Within ML-r2SCAN+rVV10, NbNaRb2Te4 (I-42m) is found to have a CBM effective mass of 0.8 m0. Sn substituting for Sb (SnSb) in half-Heusler PdDySb (in the growth limit that most favours this defect) was studied in ML-r2SCAN with HSE06 band edges (remark: further charges may be stable), where its midgap formation energy equals -0.3 eV. Within ML-r2SCAN+rVV10, IrAsS4 (P2/m) is found to have an ωp of 1.7 eV. Within ML-r²SCAN, RuC (P63mc) is found to have a mean linear CTE at room temperature of 4 10⁻⁶/K. the AlAs0.0625P0.9375/In0.75Ga0.25As0.3125P0.6875 heterojunction on a (110) InP substrate was studied in ML-HSE06 + SOC (remark: this method failed a lab check), where its conduction band step from AlAs0.0625P0.9375 to In0.75Ga0.25As0.3125P0.6875 equals -0.1 eV. GaBa4SbI4O4 (C2/c) (T = 300 K) was studied in ML-r²SCAN, where its kL (no isotope scattering) equals 0.7 W/m·K. Within ML-r²SCAN, ZnTa2Mg3Gd2O12 (Pn-3) is found to have a CBM effective mass of 3 m0. the Al3Mg6Ba2(30-32) surface (P-62m) was studied in ML-r²SCAN, where its WF equals 3.1 eV. Within ML-r²SCAN, the SnCdAs2(110) surface (I-42d) is found to have an energy of nitrogen adsorption with the regularized-restored SCAN (r²SCAN) functional of 1.6 eV. Within ML-r²SCAN, the V3Pt–ZnO(10-10) interface is found to have an interface energy E_int of 1.0 J/m². The H interstitial (H_{i}) in CuSCN (R3m) was studied in ML-HSE (remark: further charges may be stable), where its (0/-) level relative to the valence band maximum equals 1.0 eV. VNdO3 (P2_1/c) was studied in ML-r2SCAN+U, where its mean linear CTE at room temperature equals 8 10⁻⁶/K.